Estimates for ideal, clean interfaces

Within surrogate r2SCAN+rVV10, Ta2Si(101) (I4/mcm) on NdS(100) (Fm-3m) is found to have a W_sep of 1.92 J/m2.
ZrNi3(0001) (P6_3/mmc) on Zr3Al3C5(0001) (P6_3/mmc) was studied in surrogate r2SCAN+rVV10, where its W_sep equals 3.15 J/m2.
Within surrogate r2SCAN+rVV10, Mo3B2(201) (P4/mbm) on CoSi(100) (P2_13) is found to have a W_sep of 3.8 J/m2.
Within surrogate r2SCAN+rVV10, LiPd(10-11) (P-6m2) on ScPt3(111) (Pm-3m) is found to have a W_sep of 3.08 J/m2.
NbAs(101) (I4_1md) on W2C(101) (Pbcn) was studied in surrogate r2SCAN+rVV10, where its W_sep equals 4.05 J/m2.
CuAu3(110) (Pm-3m) on WS2(0001) (P6_3/mmc) was studied in surrogate r2SCAN+rVV10 (remark: this method failed a lab check: work of separation), where its W_sep equals 0.87 J/m2.
YPt2(110) (Fd-3m) on CoGa(110) (Pm-3m) was studied in surrogate r2SCAN+rVV10, where its W_sep equals 3.1 J/m2.
Within surrogate r2SCAN+rVV10, CuZn(110) on top of Ga2O3(010) (β-gallia type) (remark: this method failed a lab check: a work of adhesion's change between two substrates) is found to have a W_sep of 1.72 J/m2.